At the ML-r²SCAN+rVV10 level, C18H14AuCl2AsS in P-1 shows an estimated minimum vertical band gap in the presence of SOC of 2.8 eV.

According to ML-HSE, Cd2Ge3I in C2 has an estimated minimum vertical band gap in the presence of SOC of 1.1 eV.